Surrogate-model predictions

Q: What does surrogate r²SCAN+rVV10 give for a film of ZrAl3(101) on TaNi2(110)?
A: The work of separation is 3.77 J/m².

Q: What does surrogate r²SCAN+rVV10 give for I41/amd Mo2N(001) on R-3m Bi(01-12)?
A: The work of separation is 1.68 J/m².

Task: estimate the surrogate r²SCAN+rVV10 result for Al(001)/N-ended Ta2N(11−21) (remark: this method has passed no lab check, and failed one on pairs that react).
Answer: work of separation 2.04 J/m²

Q: What does surrogate r²SCAN+rVV10 give for a film of CuAl(10-1) on Ta(110)?
A: The work of separation is 3.55 J/m².

Q: What does surrogate r²SCAN+rVV10 give for a film of Al(111) on TiSb2(110)?
A: The work of separation is 1.75 J/m².

Task: estimate the surrogate r²SCAN+rVV10 result for P4132 Nb3Al2C(100) on P63/mmc Tc(10-11).
Answer: work of separation 4.93 J/m²

Task: estimate the surrogate r²SCAN+rVV10 result for R-3m Ti5Al2C3(0001) on P-3m1 TiSe2(0001).
Answer: work of separation 2.88 J/m²

Q: What does surrogate r²SCAN+rVV10 give for a film of In(101) on InF3(01-12) (remark: this method failed a lab check: work of separation)?
A: The work of separation is 0.82 J/m².

Q: What does surrogate r²SCAN+rVV10 give for a film of VP(10-10) on TbHg(111)?
A: The work of separation is 2.55 J/m².

Q: What does surrogate r²SCAN+rVV10 give for Ce(001)/CaTiO3(100) (remark: this method failed a lab check: a work of adhesion's change between two substrates)?
A: The work of separation is 2.03 J/m².

Task: estimate the surrogate r²SCAN+rVV10 result for Cu(001)/LaPO4(010) (remark: this method failed a lab check: a work of adhesion's change between two substrates).
Answer: work of separation 0.67 J/m²

Task: estimate the surrogate r²SCAN+rVV10 result for a film of NbIr3(111) on SrAg5(0001).
Answer: work of separation 3.15 J/m²

Q: What does surrogate r²SCAN+rVV10 give for a film of PtSi(100) on ErSb(100)?
A: The work of separation is 1.67 J/m².

Task: estimate the surrogate r²SCAN+rVV10 result for a film of Pt5Se4(001) on Ga3PO7(11-20) (remark: this method failed a lab check: work of separation).
Answer: work of separation 0.97 J/m²

Task: estimate the surrogate r²SCAN+rVV10 result for a film of BeO(10-10) on BaPdS2(010).
Answer: work of separation 0.46 J/m²

Q: What does surrogate r²SCAN+rVV10 give for a film of LaCd(100) on La4Ti3O12(0001) (remark: this method failed a lab check: work of separation)?
A: The work of separation is 1.56 J/m².